Formula & Space group & Theory & Predicted band gap [eV] \\
\hline
Ag4Cs2Ge3S12Sn3 & P1 & ML-r2SCAN+rVV10 & 1.85 \\